Machine-learning estimates, not calculations

| formula | space group | case | method | result |
|---|---|---|---|---|
| c-In2O3 | - | nearest-neighbor pair of a Si_In substitution and Nb substituting for In | surrogate HSE06 | energy released by the reaction Nb_In(+2) + Si_In(+1) → Nb_In–Si_In(+3) -0.08 eV |
| diamond cubic Si | Fd-3m | Te replacing a Si atom paired with interstitial Cu | surrogate HSE06 | energy released by the reaction Te_Si(0) + Cu_i(+1) → Te_Si–Cu_i(+1) 0.59 eV |
| Si3N4 | P63/m | interstitial Lu atoms carrying total charge +3, β-phase | estimated r2SCAN | migration barrier 0.44 eV |
| rhombohedral LaAlO3 | - | first-neighbour pair formed by a single Fe atom replacing La and one O atom in an interstitial position | estimated HSE06 | pair binding energy for a Fermi level at the valence band's top 0.44 eV |